SnNb(PO4)3 (R3c) by ML-DFT-r2SCAN → mean electron mass 4.0 electron masses
CoAl on CdS(0001) by ML-DFT-r2SCAN → interface energy 0.78 J/m²
Cr2Pt3 (R-3) by ML-DFT-r2SCAN → plasma energy in r2SCAN 2.34 eV
BiGa2Rb (P4/mmm) by ML-DFT-r2SCAN → shear modulus 11.8 GPa
In2AsP (I-42d), neutral P vacancy, P-rich by ML-DFT-r2SCAN → defect formation energy 2.84 eV
ordered Ti0.5Hf0.5O2 (I4_1/a), antisite Hf on the Ti sublattice by ML-DFT-HSE06 (remark: further charges may be stable) → transition level above valence band (+1/0) 0.71 eV
InAs0.1875P0.75Sb0.0625/Ge heterostructure, pseudomorphic on InP(001) by ML-HSE06+SOC (remark: this method failed a lab check) → electron barrier from the first layer into the second -0.05 eV
PdCu3Ni (P63/m) by ML-DFT-r2SCAN → energy of formation -0.01 eV per atom
LuScGe2O6 (P-1) by ML-DFT-r2SCAN → predicted band gap 3.70 eV
Na(110)/Ti-terminated Ti2SnC(0001) interface by ML-r²SCAN+rVV10 (remark: this method failed a lab check) → work of separation 1.45 J/m²
Mo (Im-3m), dilute Sn solute by ML-DFT-r2SCAN → heat of solution from its element 0.58 eV
Tc2NbZr (Fm-3m), (110) slab by ML-DFT-r2SCAN → work function 4.31 eV